{"formula": "Na2InIrS4", "sg": "P21/c", "xc": "ML-r²SCAN", "stiffness coefficient c13 [GPa]": 32}
{"formula": "BaPdCuGa5", "sg": "Imm2", "xc": "ML-r²SCAN", "stiffness coefficient c13 [GPa]": 39}
{"formula": "MoNi6Sn", "sg": "P4/mmm", "xc": "ML-r²SCAN", "stiffness coefficient c13 [GPa]": 170}
{"formula": "AgV3S6", "sg": "P63/mcm", "xc": "ML-r²SCAN", "stiffness coefficient c13 [GPa]": 21}
{"formula": "BiSb2Sn", "sg": "Pc", "xc": "ML-r2SCAN+rVV10", "stiffness coefficient c13 [GPa]": 29}
{"formula": "Ca3In4Mg4", "sg": "Immm", "xc": "ML-r²SCAN", "stiffness coefficient c13 [GPa]": 23}
{"formula": "BMg2Pd15SbY21", "sg": "Cmm2", "xc": "ML-r²SCAN", "stiffness coefficient c13 [GPa]": 59}
{"formula": "Cs3NiO2", "sg": "Pnma", "xc": "ML-r²SCAN", "stiffness coefficient c13 [GPa]": 18}
{"formula": "Ca3O6Te", "sg": "R-3", "xc": "ML-r²SCAN", "stiffness coefficient c13 [GPa]": 77}
{"formula": "AgAuTi4", "sg": "P4/mmm", "xc": "ML-r²SCAN", "stiffness coefficient c13 [GPa]": 119}
{"formula": "Ga5Si2Ta", "sg": "P-4m2", "xc": "ML-r²SCAN", "stiffness coefficient c13 [GPa]": 57}
{"formula": "C4H10TiN2O4", "sg": "C2/m", "xc": "ML-r2SCAN+rVV10", "stiffness coefficient c13 [GPa]": 14}
{"formula": "Ga3MnNi4Sr2", "sg": "P-4m2", "xc": "ML-r²SCAN", "stiffness coefficient c13 [GPa]": 73}
{"formula": "Hf7LuP2Si14Zn8", "sg": "P3m1", "xc": "ML-r²SCAN", "stiffness coefficient c13 [GPa]": 63}
{"formula": "PrRhSn", "sg": "Pnma", "xc": "ML-r²SCAN", "stiffness coefficient c13 [GPa]": 79}
{"formula": "YIrAl2", "sg": "P4/mmm", "xc": "ML-r²SCAN", "stiffness coefficient c13 [GPa]": 69}
{"formula": "ZrTiGeAs", "sg": "P63mc", "xc": "ML-r²SCAN", "stiffness coefficient c13 [GPa]": 94}
{"formula": "In3La2O6Y", "sg": "C2/m", "xc": "ML-r2SCAN+rVV10", "stiffness coefficient c13 [GPa]": 39}
{"formula": "Mg2VN3", "sg": "C2/c", "xc": "ML-r²SCAN", "stiffness coefficient c13 [GPa]": 80}
{"formula": "Ir3La3Mg2Zn", "sg": "Amm2", "xc": "ML-r²SCAN", "stiffness coefficient c13 [GPa]": 73}
{"formula": "CuNiTe2", "sg": "Imma", "xc": "ML-r²SCAN", "stiffness coefficient c13 [GPa]": 39}
{"formula": "C14H20NiN4O12Zn", "sg": "P-1", "xc": "ML-r2SCAN+rVV10", "stiffness coefficient c13 [GPa]": 21}
{"formula": "Ga3In5Ni3Sn2", "sg": "P6/mmm", "xc": "ML-r²SCAN", "stiffness coefficient c13 [GPa]": 54}
{"formula": "HfIn4Pd5", "sg": "P4/mmm", "xc": "ML-r²SCAN", "stiffness coefficient c13 [GPa]": 122}
{"formula": "Cu4AlSi", "sg": "Amm2", "xc": "ML-r²SCAN", "stiffness coefficient c13 [GPa]": 108}
{"formula": "AgSi2Y2", "sg": "C2/m", "xc": "ML-r²SCAN", "stiffness coefficient c13 [GPa]": 46}
{"formula": "Sc5Mn3Ag13Ir", "sg": "Cmme", "xc": "ML-r²SCAN", "stiffness coefficient c13 [GPa]": 79}
{"formula": "AsGaPd2", "sg": "P2_1/c", "xc": "ML-r²SCAN", "stiffness coefficient c13 [GPa]": 101}
{"formula": "Br5RuAg4", "sg": "P4/mmm", "xc": "ML-r²SCAN", "stiffness coefficient c13 [GPa]": 27}
{"formula": "Na2CuF5", "sg": "Pbam", "xc": "ML-r²SCAN", "stiffness coefficient c13 [GPa]": 32}
{"formula": "As3Co4La2Y", "sg": "P2_1/m", "xc": "ML-r²SCAN", "stiffness coefficient c13 [GPa]": 64}
{"formula": "FeHO5PbV", "sg": "Pnma", "xc": "ML-r²SCAN", "stiffness coefficient c13 [GPa]": 60}